Estimates for ideal, clean interfaces

[surrogate r2SCAN+rVV10] Bi(0001) on top of Ti₂GaC(0001): W_sep = 2.05 J m-2